Machine-learning estimates, not calculations

compound	method	work of separation W<sub>sep</sub> [J m⁻²]
TaSb<sub>2</sub> (001) [C2/m]/NbP (101) [I4<sub>1</sub>md]	ML-r²SCAN+rVV10	2.98
AuSn (10-11) [P6<sub>3</sub>/mmc]/HfTe<sub>2</sub> (0001) [P-3m1]	ML-r²SCAN+rVV10	0.61